At the ML-r2SCAN+U level, Tb3(BO3)2Br3 in C2/m shows a largest phonon band gap of 259 1/cm.